Estimated by a model fitted to DFT

ML-estimated HSE06 predicts that a nearest-neighbor pair of a Si_Sb substitution and a Na atom occupying a Ga site in zinc-blende GaSb (F-43m) has a neutral-state association energy of 0.4 eV.
ML-predicted HSE06 predicts that F on O's site next to Se on O's site in HfO2 (Pca21) has a charge-neutral pair binding energy of 0.37 eV.
estimated HSE06 gives the Cu_i-Fe_i complex in fluorite CeO2 an energy gain upon Cu_i(+2) + Fe_i(+2) → Cu_i–Fe_i(+4) of -0.09 eV.
ML-HSE06 predicts that the P_N-Zr_Ga pair in wurtzite GaN has a binding energy for E_F pinned at the valence band's top of -0.37 eV.